Formula; Symmetry; Case; Method; Remark; Result
Ni3Sn4 on BeTe(110); -; -; ML-r2SCAN; -; interfacial energy 0.9 J m⁻²
Ti2Sb3O10; Pmn21; -; ML-HSE06, on the structure from r2SCAN+U; -; ε_inf 5.4
Fe₃Ir/a-Al₂O₃; -; -; ML-r2SCAN; "a learned potential made the glass; this method failed a lab check"; effective work function 4.6 eV
a-SiO₂/(Al,P)O_x/a-HfO₂ (Al:P = 50:50 in the interlayer); -; -; ML-r2SCAN; "a learned potential made the glass; this method failed a lab check; the HfO2 is largely crystalline"; V_th shift -0.10 V
Ta₃Mg/a-Al₂O₃, interfacial oxygen 2 nm⁻²; -; -; ML-r2SCAN; "a learned potential made the glass; this method failed a lab check"; effective work function 3.5 eV
triclinic BiBeO(AsO₄); P1̄, No. 2; (100) facet, from the bulk band edges; ML-r2SCAN; -; ionization energy 6.4 eV
cubic Ir; Fm3̄m, No. 225; Pd in dilute solid solution; ML-r2SCAN; -; dissolution energy from the elemental solute 0.6 eV
Sn(101)/monolayer PtSe₂ junction; -; -; ML-r2SCAN+rVV10 with HSE06 band edges; this method failed a lab check; barrier height Φ_Bn 0.7 eV